Cmcm CaAg(010) on F-43m InSb(110) by ML-r2SCAN+rVV10 (remark: this method failed a lab check) -> work of separation 1.24 J/m^2
hexagonal Co(10-10)/HfIn₃(001) (I4/mmm) junction by ML-r2SCAN+rVV10 (remark: this method failed a lab check) -> work of separation 3.41 J/m^2
SrCaSi(001)/Ba₂ZnSb₂(010) junction by ML-r2SCAN+rVV10 (remark: this method failed a lab check) -> work of separation 0.72 J/m^2
Immm Ti3B4(001) on I4/mmm WSi2(101) by ML-r2SCAN+rVV10 (remark: this method failed a lab check) -> work of separation 3.44 J/m^2
CaO(100)/BiGaO₃(001) junction by ML-r2SCAN+rVV10 (remark: this method failed a lab check) -> work of separation 0.82 J/m^2
Pnma CaTiO3(001) on P63mc CdSe(0001)A by ML-r2SCAN+rVV10 (remark: this method failed a lab check) -> work of separation 0.62 J/m^2
MgAu(111)/CaMg₂As₂(0001) junction by ML-r2SCAN+rVV10 (remark: this method failed a lab check) -> work of separation 1.27 J/m^2
Fdd2 Ag2O3(110) on P42/mnm SnO2(101), fit 2 by ML-r2SCAN+rVV10 (remark: this method failed a lab check) -> work of separation 1.81 J/m^2
P63/mmc TaS2(0001) on P63/mmc SrIn2P2(0001) by ML-r2SCAN+rVV10 (remark: this method failed a lab check) -> work of separation 1.35 J/m^2
I-43d Bi4Si3O12(110) on Pm-3m KNiF3(100) by ML-r2SCAN+rVV10 (remark: this method failed a lab check) -> work of separation 0.83 J/m^2
Pt₃Te₄(0001)/CoSi(111) junction by ML-r2SCAN+rVV10 (remark: this method failed a lab check) -> work of separation 1.76 J/m^2
AgSbF₆(110)/TaRu(101) junction, coincidence cell 2 by ML-r2SCAN+rVV10 (remark: this method failed a lab check) -> work of separation 3.04 J/m^2